ML estimates for materials that may not exist (not first-principles results)

[ML-r2SCAN meta-GGA] amorphous HfO2 with an AgFe metal gate, with 7 interfacial O atoms per nm² (remark: a learned potential made the glass; this method failed a lab check): metal gate effective work function = 5.19 eV
[ML-r2SCAN meta-GGA] amorphous ZrO2 with a CuMn metal gate (remark: a learned potential made the glass; this method failed a lab check): metal gate effective work function = 4.08 eV
[ML-r2SCAN meta-GGA] LaTi on amorphous HfSiO4 with 2 O/nm² between them (remark: a learned potential made the glass; this method failed a lab check): metal gate effective work function = 3.64 eV
[ML-r2SCAN meta-GGA] amorphous Al2O3 with a Hf3Ru metal gate (remark: a learned potential made the glass; this method failed a lab check): metal gate effective work function = 3.68 eV
[ML-r2SCAN meta-GGA] amorphous ZrO2 with a largely disordered CuHf metal gate, with 4.5 interfacial O atoms per nm² (remark: a learned potential made the glass; this method failed a lab check): metal gate effective work function = 3.58 eV
[ML-r2SCAN meta-GGA] amorphous Al2O3 with a largely disordered Mg metal gate, with 7 interfacial O atoms per nm² (remark: a learned potential made the glass; this method failed a lab check): metal gate effective work function = 3.08 eV
[ML-r2SCAN meta-GGA] amorphous Al2O3 with an AgZn metal gate (remark: a learned potential made the glass; this method failed a lab check): metal gate effective work function = 3.88 eV
[ML-r2SCAN meta-GGA] amorphous Al2O3 with a largely disordered Ca3Ir metal gate (remark: a learned potential made the glass; this method failed a lab check): metal gate effective work function = 3.18 eV
[ML-r2SCAN meta-GGA] amorphous HfO2 with a largely disordered VZr metal gate (remark: a learned potential made the glass; this method failed a lab check): metal gate effective work function = 3.55 eV
[ML-r2SCAN meta-GGA] crystalline TaWC2 on amorphous ZrO2 with 7 O/nm² between them (remark: a learned potential made the glass; this method failed a lab check): metal gate effective work function = 4.15 eV
[ML-r2SCAN meta-GGA] AgCa on amorphous Al2O3 (remark: a learned potential made the glass; this method failed a lab check): metal gate effective work function = 3.31 eV
[ML-r2SCAN meta-GGA] crystalline Hf on amorphous HfSiO4 (remark: a learned potential made the glass; this method failed a lab check): metal gate effective work function = 3.88 eV
[ML-r2SCAN meta-GGA] crystalline Re3PtC4 on amorphous HfSiO4 (remark: a learned potential made the glass; this method failed a lab check): metal gate effective work function = 4.80 eV
[ML-r2SCAN meta-GGA] amorphous HfO2 with a Pd3Pt metal gate (remark: a learned potential made the glass; this method failed a lab check): metal gate effective work function = 4.94 eV
[ML-r2SCAN meta-GGA] amorphous HfO2 with a crystalline Pt3W metal gate, with 7 interfacial O atoms per nm² (remark: a learned potential made the glass; this method failed a lab check): metal gate effective work function = 5.88 eV
[ML-r2SCAN meta-GGA] amorphous ZrO2 with a PdOs metal gate (remark: a learned potential made the glass; this method failed a lab check): metal gate effective work function = 4.55 eV